Surrogate-model predictions

## 4H-carborundum (No. 186), Ag-Ga pair (Ag(C)–Ga(Si))
surrogate DFT-HSE06 results
pairing energy ((Ag(C)-Ga(Si))[3−] from Ag(C)[2−] + Ga(Si)[−], positive means attraction): -0.86 eV

## zinc-blende InP (F-43m), Al on In's site next to interstitial Cl
estimated DFT-HSE06 results
pairing energy ((Al(In)-Cl(i))[+] from Al(In)[0] + Cl(i)[+], positive means attraction): 0.34 eV

## HfO2 (Pca21), P on O's site next to W on Hf's site
surrogate DFT-HSE06 results
remark: shallow levels aren't counted
triple acceptor level (2−/3−) above Ev: 5.19 eV

## α-aluminum(III) oxide (No. 167), Fe-Nb pair (Fe(Al)–Nb(Al))
surrogate DFT-HSE06 results
remark: shallow levels aren't counted
acceptor level (0/−) above Ev: 5.58 eV